Surrogate-model predictions

[ML-predicted HSE06 hybrid DFT] wurtzite GaN (space group P63mc), C on N's site next to Hf on Ga's site: binding energy for (C(N)-Hf(Ga))× from C(N)′ + Hf(Ga)• (positive = bound) = 0.5 eV